Mo3Al2C [P4_132, no. 213], Al and Mo on each other's sites, charge: 0 by ML-r2SCAN -> energy to exchange two nearby atoms 1.19 eV
Hf2Mo2N [R-3m], Mo and N on each other's sites, charge: 0 by ML-r2SCAN -> energy to exchange two nearby atoms 6.03 eV
YRhSi [Pnma, no. 62], Si and Rh on each other's sites, charge: 0 by ML-r2SCAN -> energy to exchange two nearby atoms 1.92 eV
MoW3Se8 [P4/mmm, no. 123], W and Se on each other's sites, charge: 0 by ML-r2SCAN+U -> energy to exchange two nearby atoms 7.96 eV
CeNiGe [Pmmn, no. 59], Ge and Ni on each other's sites, charge: 0 by ML-r2SCAN -> energy to exchange two nearby atoms 1.51 eV
Ti3AsC2 [P6_3/mmc, no. 194], As and Ti on each other's sites, charge: 0 by ML-r2SCAN -> energy to exchange two nearby atoms 6.01 eV
Ra3LaIr2O9 [P222_1, no. 17], Ra and La on each other's sites, charge: 0 by ML-r2SCAN -> energy to exchange two nearby atoms 1.63 eV
Co5MnSe8 [F-43m, no. 216], Mn and Co on each other's sites, charge: 0 by ML-r2SCAN -> energy to exchange two nearby atoms 0.31 eV